A fitted model's guesses for possibly hypothetical materials (not first-principles results)

When Ba<sub>9</sub>Mg<sub>6</sub>TaAl<sub>17</sub>Co<sub>4</sub> in No. 11 is calculated with ML-r2SCAN meta-GGA, the bare plasma frequency ω<sub>pl</sub> is 1.60 eV.

When CaSc<sub>2</sub>F<sub>8</sub> in No. 121 is calculated with ML-r2SCAN meta-GGA, the static ε<sub>r</sub> is 9.6.

We ran an ML model of the study of a defect (r²SCAN, against HSE06's band edges) on the point defect Ru<sub>Ag</sub> in AgGa<sub>5</sub>Te<sub>8</sub> in No. 111 (remark: further charges may be stable) and found that its defect formation energy at mid-gap under the most favorable growth conditions is 1.68 eV.

We ran ML-r2SCAN meta-GGA on Ag<sub>2</sub>GeTe<sub>2</sub>Se in No. 36 and found that its optical dielectric constant calculated with r2SCAN is 13.0.